## Na₂Nb₄B₈As₄O₂₉ (Pm, monoclinic)
ML-r2SCAN shifted to the HSE06 gap results
index of refraction for c-polarized light (589 nm): 1.92

## Ca₃B₂N₄ (Pnnm, orthorhombic)
ML-r2SCAN+SOC results
conduction-band spin splitting Δ_c: 0.0 meV

## PbP2O6 (C2/m)
ML-r2SCAN and r2SCAN+rVV10 results
refraction index: 1.76

## ordered AlSb₀.₂₅P₀.₇₅ (P4̄3m, cubic), O on the P site (O_P), at the allowed chemical potentials that minimize its formation energy
ML-r2SCAN+rVV10 with HSE06 band edges results
remark: further charges may be stable
formation energy in the -1 charge state with the Fermi level at the valence band maximum: 3.85 eV

## BaFe(SO₃)₂ (P1̄, triclinic)
ML-r2SCAN+U results
largest phonon frequency in the Brillouin zone: 1064 cm^-1

## Sr₈CoCu₂ (R3̄m, rhombohedral)
ML-r2SCAN results
Fermi velocity v_F (rms): 2.90 ×10⁵ m/s

## RaZrO3 (P212121)
ML-r2SCAN results
largest longitudinal component of the piezoelectric stress tensor in any direction: 0.15 C/m²

## Ti₂YRh₃ (Cmmm, orthorhombic)
ML-r2SCAN results
R at λ = 650 nm: 51.8 %

## Sr3OSe2 (Immm)
ML-HSE06 results
predicted SOC-corrected minimum direct gap: 3.30 eV

## MgAu₆Sb (P4/mmm, tetragonal)
ML-r2SCAN results
negative of the ratio of the real to the imaginary part of the permittivity at 633 nm: 0.86

## RbCaSbCl₆ (P312, trigonal)
ML-r2SCAN+SOC results
valence-band spin splitting: 8.87 meV

## Au₆Ga (I4/mmm, tetragonal)
ML-r2SCAN results
product of resistivity and electron mean free path along the most favourable axis: 11.2 ×10⁻¹⁶ Ω m²